- NiZr(BSe3)2 [R-3]: ML-r2SCANh net magnetic moment μ 0.00 μB/atom